Compound; Functional; Grain boundary segregation free energy [eV]
Mo impurity in Pd at T = 550 K; ML-r²SCAN; -0.2